{"formula": "MnBeS2", "sg": "I-42d", "xc": "ML-DFT (r2SCAN)", "mean electron effective mass [electron masses]": 1.35}